amorphous Sn46S54 by ML-r²SCAN+rVV10 (remark: a learned potential made the glass) → E 28 GPa
non-crystalline La$_{0.65}$Te$_{0.29}$Ti$_{0.06}$O$_{1.675}$ by ML-r²SCAN+rVV10 (remark: a learned potential made the glass) → E 62 GPa
non-crystalline P$_{0.46}$In$_{0.46}$Ta$_{0.08}$O$_{2.04}$ by ML-r²SCAN+rVV10 (remark: a learned potential made the glass) → E 71 GPa
non-crystalline Lu$_{0.69}$Ge$_{0.23}$Ta$_{0.08}$O$_{1.695}$ by ML-r²SCAN+rVV10 (remark: a learned potential made the glass) → E 109 GPa
non-crystalline Si$_{0.48}$B$_{0.45}$Ti$_{0.07}$O$_{1.775}$ by ML-r²SCAN+rVV10 (remark: a learned potential made the glass) → E 43 GPa
a-B$_{16}$Hf$_{42}$Nb$_{19}$Ni$_{23}$ by ML-r²SCAN (remark: a learned potential made the glass; the modulus is about 15% above a fully relaxed glass's) → E 119 GPa
non-crystalline B$_{0.5}$Si$_{0.39}$N$_{0.11}$ (density 2.145 g/cm³) by ML-r²SCAN+rVV10 (remark: a learned potential made the glass) → E 139 GPa
non-crystalline Te$_{0.84}$Ta$_{0.16}$O$_{2.08}$ by ML-r²SCAN+rVV10 (remark: a learned potential made the glass) → E 52 GPa
amorphous Ti44Bi29Nb27 oxide by ML-r²SCAN+rVV10 (remark: a learned potential made the glass) → E 83 GPa
non-crystalline Al$_{19}$C$_6$H$_{13}$Si$_{62}$ (density 2.402 g/cm³) by ML-r²SCAN+rVV10 (remark: a learned potential made the glass) → E 117 GPa
non-crystalline In$_{36}$Sb$_{43}$Te$_{21}$ by ML-r²SCAN+rVV10 (remark: a learned potential made the glass) → E 35 GPa
non-crystalline As$_{21}$La$_{47}$Sb$_{32}$ by ML-r²SCAN+rVV10 (remark: a learned potential made the glass) → E 48 GPa
non-crystalline Si$_{0.76}$B$_{0.24}$O$_x$N$_y$ (N/(N+O) = 0.1) by ML-r²SCAN+rVV10 (remark: a learned potential made the glass) → E 65 GPa
melt-quenched amorphous Ta2O5-SrO-SiO2 (molar ratio 35.1:33.8:31.1) by ML-r²SCAN+rVV10 (remark: a learned potential made the glass) → E 72 GPa
non-crystalline Co$_{48}$Si$_{52}$ (density 2.547 g/cm³) by ML-r²SCAN+rVV10 (remark: a learned potential made the glass) → E 208 GPa
amorphous Ge68Al19N13 oxynitride with 47% N by ML-r²SCAN+rVV10 (remark: a learned potential made the glass) → E 115 GPa
non-crystalline Ge$_6$Se$_{46}$Te$_{48}$ by ML-r²SCAN+rVV10 (remark: a learned potential made the glass) → E 17 GPa
non-crystalline Al$_{0.58}$Hf$_{0.37}$Si$_{0.05}$O$_{1.71}$ by ML-r²SCAN+rVV10 (remark: a learned potential made the glass) → E 150 GPa
amorphous W-P-O (cation ratio W:P = 86:14) by ML-r²SCAN+rVV10 (remark: a learned potential made the glass) → E 39 GPa
non-crystalline Ga$_{0.74}$Sc$_{0.26}$O$_{1.5}$ by ML-r²SCAN+rVV10 (remark: a learned potential made the glass) → E 118 GPa
non-crystalline In$_{0.56}$Zn$_{0.24}$Mg$_{0.13}$Ge$_{0.07}$O$_{1.35}$ by ML-r²SCAN+rVV10 (remark: a learned potential made the glass) → E 105 GPa
non-crystalline Al$_9$Se$_{86}$Te$_5$ by ML-r²SCAN+rVV10 (remark: a learned potential made the glass) → E 14 GPa
non-crystalline Mg$_{39}$Se$_{48}$Ti$_{13}$ by ML-r²SCAN+rVV10 (remark: a learned potential made the glass) → E 50 GPa
amorphous Si97Zn3 oxynitride with 6% N by ML-r²SCAN+rVV10 (remark: a learned potential made the glass) → E 77 GPa